* TiV<sub>2</sub>Si<sub>3</sub>Rh<sub>3</sub> (0001) surface (space group P6<sub>3</sub>mc, #186): ML-DFT (r2SCAN) specific surface energy 2.00 J m⁻²
* PdSeI2 (space group P-1), (01-1) surface: ML-r²SCAN+rVV10 specific surface energy 0.22 J m⁻²